Properties predicted by machine learning for materials that may not exist:

* Ac₂O₂Se (P2₁2₁2₁): ML-r2SCAN meta-GGA K0 75 GPa
* ordered PbZr₀.₈Ti₀.₂O₃ (Cm), lead on the zirconium site, in the growth limit that most favours this defect: ML-r2SCAN with HSE06 band edges (remark: further charges may be stable) formation energy with the Fermi level at midgap 0.76 eV
* LaV₇O₁₉ (P6̄c2), La–V antisite pair, charge: 0: ML-r2SCAN meta-GGA close anti-site pair energy 3.03 eV
* KTa0.25Sb0.75O3/PbTiO3 on NdGaO3(001): an ML model of a dielectric-dependent hybrid + SOC (remark: this method failed a lab check) conduction band lineup (PbTiO₃ measured from KTa₀.₂₅Sb₀.₇₅O₃) 0.49 eV
* phosphorene monolayer contacted by Bi(0001): ML-r2SCAN+rVV10 unrelaxed work of separation W_sep 0.36 J/m2
* Ca6AlSi3Te13 (P21): ML-r2SCAN meta-GGA K0 28.7 GPa
* Ta₂Co₃TeOF₁₃ (C2/c): ML-r2SCAN+U+rVV10 formation energy per atom -2.75 eV per atom
* In₀.₄₃₇₅Al₀.₃₇₅Ga₀.₁₈₇₅As–In₀.₃₁₂₅Al₀.₆₈₇₅As₀.₈₇₅P₀.₁₂₅ heterointerface on a (001) GaAs₀.₈₁₂₅P₀.₁₈₇₅ substrate: ML-HSE06 + SOC (remark: this method failed a lab check) valence band lineup (In₀.₄₃₇₅Al₀.₃₇₅Ga₀.₁₈₇₅As measured from In₀.₃₁₂₅Al₀.₆₈₇₅As₀.₈₇₅P₀.₁₂₅) 0.25 eV
* MgCdZn2Te4 (I-42m), Cu on Cd's site: ML-r2SCAN+rVV10 with HSE06 band edges (remark: further charges may be stable) transition level ε(0/1-) measured from the VBM 0.49 eV
* Be₁₃C₅N₂ (C222): ML-r2SCAN meta-GGA (remark: without LO-TO splitting) maximum zone-center phonon frequency (no LO-TO splitting) 1025 cm^-1
* BaTeO₂(130) surface (Cmcm): ML-r2SCAN meta-GGA work function φ 3.28 eV
* Hg₂TeI₂(100) surface (P2₁3): ML-r2SCAN meta-GGA ionization energy 6.12 eV